Compound, Method, Remark, Elastic modulus [GPa]
"a-In–Mg–Sn–O (27.3 at.% In, 8.6 at.% Mg, 4.9 at.% Sn and 59.3 at.% O)", ML-r²SCAN+rVV10, a learned potential made the glass, 115
"a-Si–Mg–La–Hf–O–N (16.2 at.% Si, 9.9 at.% Mg, 9.5 at.% La, 3.9 at.% Hf, 53.3 at.% O and 7.3 at.% N)", ML-r²SCAN+rVV10, a learned potential made the glass, 100